ML-r2SCAN+rVV10 gives Pb(001) in contact with KBr(110) (remark: this method failed a lab check) a work of separation of 0.23 J/m².
ML-r2SCAN+rVV10 gives Ta(110) on RuO2(110) (rutile structure) (remark: this method failed a lab check) a work of separation of 5.01 J/m².
ML-r2SCAN+rVV10 predicts that Rh(111) in contact with CoSi(110) (remark: this method failed a lab check) has a work of separation of 4.32 J/m².
ML-r2SCAN+rVV10 predicts that Ce(001) in contact with Nb-ended NbB2(0001) (remark: this method failed a lab check) has a work of separation of 3.43 J/m².
ML-r2SCAN+rVV10 gives TiAl(101) in contact with PtSi(011) (remark: this method failed a lab check) a work of separation of 3.04 J/m².
ML-r2SCAN+rVV10 gives W(110) in contact with BaWO4(101) (remark: this method failed a lab check) a work of separation of 0.71 J/m².
ML-r2SCAN+rVV10 gives Ag(001) in contact with SnO2(101) (remark: this method failed a lab check) a work of separation of 1.35 J/m².
ML-r2SCAN+rVV10 gives W(110) in contact with Mo-ended SrMoO3(001) (remark: this method failed a lab check) a work of separation of 3.29 J/m².
ML-r2SCAN+rVV10 predicts that Na(110) on LaInO3(010) (orthorhombic perovskite structure) (remark: this method failed a lab check) has a work of separation of 1.97 J/m².
ML-r2SCAN+rVV10 predicts that Os(0001) in contact with Li3PO4(010) (remark: this method failed a lab check) has a work of separation of 0.76 J/m².
ML-r2SCAN+rVV10 gives Y(0001) in contact with NaTaO3(120) (remark: this method failed a lab check) a work of separation of 2.17 J/m².
ML-r2SCAN+rVV10 predicts that Pt(111) in contact with WB(112) (remark: this method failed a lab check) has a work of separation of 4.37 J/m².